Machine-learning estimates, not calculations

compound	functional	work of separation [J/m²]
film of RuAl(111) (Pm-3m) on PrPt2(111) (Fd-3m)	surrogate r2SCAN+rVV10	4.1